Estimates from a network trained on simulations for materials that may not exist (not first-principles results):

amorphous BaO-Y2O3-Bi2O3 (30.7 mol% Y2O3 and 2.7 mol% Bi2O3, balance BaO) was studied in ML-r2SCAN+rVV10 (remark: a learned potential made the glass), where its formation energy equals -3.3 eV/atom.
Within ML-DFT (r2SCAN), Ga2MgSiP4 [I-4, No. 82] is found to have a formation energy of -0.5 eV per atom.